Within an ML model of the study of a defect (r2SCAN, against HSE06's band edges, with one trapped carrier's self-interaction removed), interstitial Na in YAl3O6 [R-3] (remark: further charges may be stable) is found to have a mid-gap defect formation energy in the most favourable chemical-potential limit of 1.91 eV.

Li$_\text{Mg}$ in hexagonal Mg$_{8}$ZnN$_{6}$ [P6$_{3}$/mcm] was studied in an ML model of the study of a defect (r2SCAN, against HSE06's band edges) (remark: further charges may be stable), where its mid-gap defect formation energy in the most favourable chemical-potential limit equals 1.50 eV.

Rh$_\text{Si}$ in cubic Si [Fd$\bar{3}$m] (in the growth that favours it most) was studied in ML-r2SCAN with HSE06 band edges (remark: further charges may be stable), where its energy of defect formation with the Fermi level at the gap centre equals 2.17 eV.

Li on Ca's site in Ca5Si2N6 [C2/m] (in the growth that favours it most) was studied in ML-r2SCAN with HSE06 band edges (remark: further charges may be stable), where its energy of defect formation with the Fermi level at the gap centre equals 0.24 eV.

Within ML-r2SCAN with HSE06 band edges, Cl$_\text{Te}$ in cubic RuTe$_{2}$ [Pa$\bar{3}$] (in the growth that favours it most) (remark: further charges may be stable) is found to have an energy of defect formation with the Fermi level at the gap centre of 0.53 eV.

Al$_\text{Si}$ in orthorhombic BeSi$_{2}$ [Pna2$_{1}$] was studied in an ML model of the study of a defect (r2SCAN, against HSE06's band edges) (remark: further charges may be stable), where its mid-gap defect formation energy in the most favourable chemical-potential limit equals 0.79 eV.

Within ML-r2SCAN with HSE06 band edges, I$_\text{O}$ in orthorhombic Y$_{2}$TiO$_{5}$ [Pnma] (in the growth that favours it most) (remark: further charges may be stable) is found to have an energy of defect formation with the Fermi level at the gap centre of 1.04 eV.

Va$_\text{Ga}$ in trigonal GaZrO$_{3}$ [P$\bar{3}$1m] (in the growth that favours it most) was studied in ML-r2SCAN with HSE06 band edges (remark: further charges may be stable), where its energy of defect formation with the Fermi level at the gap centre equals 3.99 eV.

Within ML-r2SCAN with HSE06 band edges, B$_\text{C}$ in hexagonal YScSi$_{4}$CN$_{6}$ [P6$_{3}$mc] (in the growth that favours it most) (remark: further charges may be stable) is found to have an energy of defect formation with the Fermi level at the gap centre of 1.49 eV.

N$_\text{i}$ in B1 AlN (in the growth that favours it most) was studied in ML-r2SCAN with HSE06 band edges (remark: further charges may be stable), where its energy of defect formation with the Fermi level at the gap centre equals 6.33 eV.

Br on O's site in Cu2O3 [Fddd] was studied in an ML model of the study of a defect (r2SCAN+rVV10, against HSE06's band edges) (remark: further charges may be stable), where its mid-gap defect formation energy in the most favourable chemical-potential limit equals 1.96 eV.

Li$_\text{Cd}$ in tetragonal ordered Mg$_{0.25}$Cd$_{0.75}$Te [I$\bar{4}$2m] (in the growth that favours it most) was studied in ML-r2SCAN+rVV10 with HSE06 band edges (remark: further charges may be stable), where its energy of defect formation with the Fermi level at the gap centre equals 0.21 eV.

Cu$_\text{Ni}$ in triclinic NiTi$_{7}$O$_{16}$ [P$\bar{1}$] (in the growth that favours it most) was studied in ML-r2SCAN with HSE06 band edges (remark: further charges may be stable), where its energy of defect formation with the Fermi level at the gap centre equals 0.76 eV.

Interstitial Cu in CsNpBS4 [P21/m] was studied in an ML model of the study of a defect (r2SCAN+rVV10, against HSE06's band edges) (remark: further charges may be stable), where its mid-gap defect formation energy in the most favourable chemical-potential limit equals 0.62 eV.

K on Ba's site in Ba2Nb2O7 [Cmc21] (in the growth that favours it most) was studied in ML-r2SCAN with HSE06 band edges (remark: further charges may be stable), where its energy of defect formation with the Fermi level at the gap centre equals 0.36 eV.

Within ML-r2SCAN+rVV10 with HSE06 band edges, Va$_\text{Cs}$ in orthorhombic CsSmGeS$_{4}$ [P2$_{1}$2$_{1}$2$_{1}$] (in the growth that favours it most) (remark: further charges may be stable) is found to have an energy of defect formation with the Fermi level at the gap centre of 0.28 eV.